| compound | space group | system | functional | remark | result |
|---|---|---|---|---|---|
| CoAl(110) on MgO(110) (rock salt structure) | - | - | ML-r²SCAN+rVV10 | this method failed a lab check | work of separation 2.05 J m-2 |
| TiC(100)/1L-SnSe2 | - | - | ML-r²SCAN+rVV10 | - | work of adhesion W_adh for rigid separation 0.62 J m-2 |
| Pb(110)/1L-MoSSe (Se side down) | - | - | ML-r²SCAN+rVV10 | - | work of adhesion W_adh for rigid separation 0.42 J m-2 |
| CoO7Ra3Ta | Aea2 | - | ML-r²SCAN+U | - | electron effective mass m* 1.45 m0 |
| AlCr5 | P4/mmm | - | ML-DFT (r2SCAN) | - | estimated E_gap 0.00 eV |
| Ac2AlCs13Fe18O38 | C2 | - | ML-r²SCAN+U | - | effective hole mass 15.4 m0 |
| double perovskite Gd2IrMgO6 | - | - | ML-PBEsol+U, on the structure from r²SCAN | - | ion-clamped dielectric constant 7.03 |
| ZnO | P63mc | F on O's site | an ML model of the study of a defect (r²SCAN, against HSE06's band edges) | further charges may be stable | E_form (mid-gap Fermi level, growth conditions favoring the defect) -0.74 eV |
| Pt(001) deposited on TiAl-terminated Ti3AlN(001) (antiperovskite type) | - | - | ML-r²SCAN+rVV10 | this method failed a lab check | work of separation 5.42 J m-2 |
| Ga(010) on In2O3(11−20) (corundum structure) | - | - | ML-r²SCAN+rVV10 with HSE06 band edges | - | n-type barrier height -0.67 eV |
| AlP2Sc | Pnma | Al vacancy hopping, ion charge: 3, path: the easiest | ML-HSE06 on a learned potential's paths | - | barrier height for migration 1.17 eV |
| MgCoUS3 | Cmcm | - | ML-DFT (r2SCAN) | - | ΔHf -1.36 eV per atom |
| AgLiO8Re2 | C2/m | - | ML-r²SCAN+rVV10 | - | electron effective mass m* 3.5 m0 |
| Sr2Nb2O7(010) grown on cubic SrZrO3(110) | - | - | ML-r²SCAN+rVV10 with HSE06 band edges | - | VBM of Sr2Nb2O7 relative to SrZrO3 -0.88 eV |
| Na5TiBe2Si2 | Fdd2 | - | ML-DFT (r2SCAN) | - | ħω_p 1.99 eV |
| B3CaGaO7 | Cmme | - | ML-hybrid DFT (HSE06) | - | estimated E_gap 6.70 eV |
| ordered MgSe0.8S0.2 | Immm | substitutional Tb on the Mg site | ML-r²SCAN with HSE06 band edges | further charges may be stable; 4f levels left out | charge-state transition level (+/0) referenced to the VBM 2.69 eV |
| O2TeY2 | I-43m | - | ML-hybrid DFT (HSE06) | - | estimated E_gap 2.23 eV |
| CsLuCdSe3 | Cmcm | (010) surface | ML-r²SCAN+rVV10 | - | valence band maximum below the vacuum level 2.94 eV |
| InPd4Pt2 | C2/m | - | ML-DFT (r2SCAN) | - | ħω_p 4.00 eV |
| In3NbS7 | P-1 | - | ML-DFT (r2SCAN) | - | electron effective mass m* 0.78 m0 |
| La2Sn2O7(100) covered by tetragonal MoO2(100) | - | - | ML-r²SCAN+rVV10 with HSE06 band edges | this method failed a lab check | n-type barrier height 1.69 eV |
| CaP12Ru4 skutterudite | - | (310) surface | ML-DFT (r2SCAN) | - | surface formation energy 1.43 J m-2 |
| Ir(001) deposited on YPO4(100) (zircon type) | - | - | ML-r²SCAN+rVV10 with HSE06 band edges | - | n-type barrier height 4.26 eV |